A fitted model's guesses for real and hypothetical materials.

[ML-r2SCAN+rVV10] C₁₂H₁₂N₈NiO (P1̄): modulus of rigidity (G) = 6.9 GPa
[ML-r2SCAN+U] Ba₂Sr₃Ti₃Ni₃O₁₇ (P1̄), neutral missing titanium atom, Ti-rich: ΔE_f = 12.91 eV
[ML-r2SCAN with HSE06 band edges] BiGaO₂(CO₃) (Pnma), interstitial oxygen (remark: further charges may be stable): charge-state transition level (1+/0) referenced to the VBM = 1.02 eV
[ML-RPBE] UGe₆Mo₂ (001) (C2/c): adsorption energy of CO calculated with the RPBE functional = -1.18 eV